formula	symmetry	method	direct absorption onset at α = 1 μm⁻¹ [eV]
monoclinic Al<sub>2</sub>MgS<sub>2</sub>Se<sub>2</sub>	#5	ML-r²SCAN+rVV10 shifted to the HSE06 gap	4.19
RbAgH2	I-42d	ML-r²SCAN shifted to the HSE06 gap	3.57